{"formula": "monoclinic CsCu₂Sb", "sg": "C2/m, #12", "xc": "ML-r2SCAN+rVV10, from the Fermi surface", "direction-averaged plasma frequency [eV]": 2.91}
{"formula": "cubic Na₃LaMo₄O₁₂", "sg": "Im3̄, #204", "xc": "ML-r2SCAN meta-GGA", "plasma frequency [eV]": 3.40}
{"formula": "BaCa6Mg", "sg": "R-3m", "xc": "ML-r2SCAN meta-GGA", "plasma frequency [eV]": 2.40}
{"formula": "tetragonal Ni₂VMg₂", "sg": "P4₁2₁2, #92", "xc": "ML-r2SCAN+rVV10", "plasma frequency [eV]": 2.45}
{"formula": "orthorhombic TmTiCoNi₁₂Ge₅", "sg": "Cmcm, #63", "xc": "ML-r2SCAN meta-GGA", "plasma frequency [eV]": 2.20}
{"formula": "monoclinic Eu₂Cr₂O₇", "sg": "C2/m, #12", "xc": "ML-r2SCAN+U", "plasma frequency [eV]": 0.33}
{"formula": "NiAu3", "sg": "Pm-3m", "xc": "ML-r2SCAN, from the Fermi surface", "direction-averaged plasma frequency [eV]": 5.44}
{"formula": "Mg2TiV2CoPd9", "sg": "Cm", "xc": "ML-r2SCAN meta-GGA", "plasma frequency [eV]": 2.40}